Learned estimates of DFT results for real and hypothetical materials

Ba₃Ca₄Y₂Ir₃(111) surface in No. 63 / ML-r²SCAN / work function Φ 2.44 eV
CaGeSe3 in P-3, Ge and Ca on each other's sites, charge: 0 / ML-r2SCAN+rVV10 / close anti-site pair energy 1.80 eV
Ni (001) on LaScO₃ (100) / ML-r2SCAN+rVV10 (remark: this method failed a lab check) / work of separation 1.83 J/m^2
KNaMg₃O₄ in No. 2, point defect Cu_Na / ML-HSE (remark: further charges may be stable) / E(+1/0) - E_VBM 2.12 eV
bilayer MoNBr3 / ML-r2SCAN+rVV10 (remark: this method failed a lab check) / work of separation 0.184 J/m^2
RbKAuP in No. 11 / ML-r²SCAN / r2SCAN-BTE orientationally averaged lattice thermal conductivity at 300 K in the isotopically pure limit 0.96 W/(m·K)
ZrMo₂O₈ in No. 12, point defect N_O, in the growth that favours it most / ML-r2SCAN+rVV10 with HSE06 band edges (remark: further charges may be stable) / defect formation energy at mid-gap 3.92 eV
La₃In/AlGaSb₂ (001) Schottky contact / ML-r²SCAN / specific interface energy γi -1.86 J/m^2